ML-r2SCAN+D3 predicts that amorphous Ge34Ga8Se58 (remark: a learned potential made the glass) has a formation energy of -0.25 eV/atom.
ML-r2SCAN+D3 gives a-Ge23Sb30Se32Te15 (remark: a learned potential made the glass) a formation energy of -0.05 eV/atom.
ML-r²SCAN predicts that amorphous Fe65Y35 oxynitride with 30% N (remark: a learned potential made the glass) has a formation energy of -2.17 eV/atom.
ML-r2SCAN+D3 predicts that amorphous Ge23As18Te59 (remark: a learned potential made the glass) has a formation energy of 0.08 eV/atom.
ML-r²SCAN gives a-Ta0.37Si0.32Sc0.31O1.353N0.451 (remark: a learned potential made the glass) a formation energy of -2.62 eV/atom.
ML-r²SCAN predicts that amorphous 72.9GeO2-16.6MgO-6.6Al2O3-3.9Sc2O3 (mol%) (remark: a learned potential made the glass) has a formation energy of -2.41 eV/atom.
ML-r²SCAN gives amorphous 67.5SiO2-25La2O3-7.5TiO2 (mol%) (remark: a learned potential made the glass) a formation energy of -3.30 eV/atom.
ML-r2SCAN+D3 predicts that a-Ge29Si13Se58 (remark: a learned potential made the glass) has a formation energy of -0.24 eV/atom.
ML-r2SCAN+D3 predicts that a-Sb33Si10Te37Se20 (remark: a learned potential made the glass) has a formation energy of -0.08 eV/atom.
ML-r²SCAN predicts that a-Y0.44Al0.36Si0.2O1.067N0.356 (remark: a learned potential made the glass) has a formation energy of -2.87 eV/atom.
ML-r²SCAN predicts that amorphous Al55Si34La11 oxynitride with 12% N (remark: a learned potential made the glass) has a formation energy of -2.88 eV/atom.
ML-r2SCAN+D3 predicts that amorphous As26Ge74 (remark: a learned potential made the glass) has a formation energy of -0.08 eV/atom.
ML-r2SCAN+D3 predicts that amorphous Si24As10Te66 (remark: a learned potential made the glass) has a formation energy of 0.04 eV/atom.
ML-r²SCAN gives a-Si0.63Y0.21Al0.16O0.965N0.567 (remark: a learned potential made the glass) a formation energy of -2.38 eV/atom.
ML-r²SCAN predicts that amorphous Ti62As38 oxide (remark: a learned potential made the glass) has a formation energy of -2.48 eV/atom.
ML-r²SCAN predicts that amorphous 89.5SiO2-5.5La2O3-5Sc2O3 (mol%) (remark: a learned potential made the glass) has a formation energy of -3.05 eV/atom.
ML-r²SCAN predicts that amorphous 32.9La2O3-46.6SiO2-16.4TiO2-4.1Y2O3 (mol%) (remark: a learned potential made the glass) has a formation energy of -3.43 eV/atom.
ML-r2SCAN+D3 gives a-As21Ge19Se60 (remark: a learned potential made the glass) a formation energy of -0.10 eV/atom.
ML-r2SCAN+D3 predicts that amorphous Sb31Se5Te64 (remark: a learned potential made the glass) has a formation energy of 0.00 eV/atom.
ML-r²SCAN predicts that amorphous 90.7SiO2-9.3Y2O3 (mol%) (remark: a learned potential made the glass) has a formation energy of -3.05 eV/atom.
ML-r²SCAN gives amorphous 73SiO2-19MgO-8TiO2 (mol%) (remark: a learned potential made the glass) a formation energy of -2.92 eV/atom.
ML-r2SCAN+D3 predicts that amorphous As14Se75Si11 (remark: a learned potential made the glass) has a formation energy of -0.09 eV/atom.
ML-r²SCAN gives amorphous Al62As27La11 oxide (remark: a learned potential made the glass) a formation energy of -2.90 eV/atom.
ML-r²SCAN predicts that a-Si0.95Sc0.05O1.093N0.588 (remark: a learned potential made the glass) has a formation energy of -2.19 eV/atom.